| formula | symmetry | method | minimum unscreened ħω_p over polarizations [eV] |
|---|---|---|---|
| Pt₁₀In₃ | P6̄2m | ML-r²SCAN | 3.2 |
| Sr₃LaMg₈ | R3m | ML-r²SCAN | 2.9 |
| La₃CuO | Cmcm | ML-r²SCAN | 2.5 |
| Th3Zn18Ni4Ru3 | Imm2 | ML-r²SCAN | 2.0 |
| MgNi₆Al₈ | R3̄ | ML-r²SCAN | 4.5 |
| Gd2GaNi2Ge5Pt2 | P21/m | ML-r²SCAN | 2.5 |
| Ga₇AuTe₂ | P4̄2c | ML-r²SCAN | 1.9 |
| La2CuPdAl6 | Pmmn | ML-r²SCAN | 2.5 |
| BaHf₂Fe₃ | Cmcm | ML-r²SCAN | 1.5 |
| MoAgGe | Fdd2 | ML-r²SCAN | 2.5 |
| LaZr₆Al₁₇Co₂Sb₄Pd | C2/m | ML-r²SCAN | 1.5 |
| SrAg₂NiGe | I4mm | ML-r²SCAN | 4.0 |
| Ca₄Bi₄Pd₃Au₉ | P2/m | ML-r²SCAN | 2.7 |
| Y₂AuZn₁₆ | R3m | ML-r²SCAN | 3.8 |
| Hf₄Cu₂NiPt₅ | Pmm2 | ML-r²SCAN | 2.9 |
| LaScMg₂ | P4/mmm | ML-r²SCAN | 2.8 |
| YMoB₄ | Immm | ML-r²SCAN | 3.6 |
| Sc7Ga3N2 | Cmmm | ML-r²SCAN | 1.9 |
| Ca₂MgAg₅PtAu | Cm | ML-r²SCAN | 4.3 |
| TaZrSi | P6̄2m | ML-r²SCAN | 2.0 |
| Hf3C3B4 | Amm2 | ML-r²SCAN | 3.6 |
| Ca₃Pd₂Sc₄ | C2/m | ML-r²SCAN+rVV10 | 1.6 |
| Zr₂Ti₂Zn₅NiAuO | R3m | ML-r²SCAN | 1.8 |
| SrEu₂Sc₁₀In₂Pd₂ | Pmm2 | ML-r²SCAN | 0.9 |
| NbAuBi | I4/mmm | ML-r²SCAN+rVV10 | 2.5 |
| Al₃Cu | P4/mmm | ML-r²SCAN | 8.5 |
| CoNiCuGe₂ | P3m1 | ML-r²SCAN | 3.3 |
| La₂Sc₂In₄Ga₄AgAu₈ | P2₁/m | ML-r²SCAN | 2.7 |
| Hf₄Zr₆Zn₁₀Ge₅ | P4₂/mnm | ML-r²SCAN | 1.8 |
| Sr₂Al₄GaPd₈Au₆ | Pmmn | ML-r²SCAN | 3.2 |
| SrIn₈ | I4/mmm | ML-r²SCAN | 5.3 |
| Y8GeP3Te4 | R-3m | ML-r²SCAN+rVV10 | 2.8 |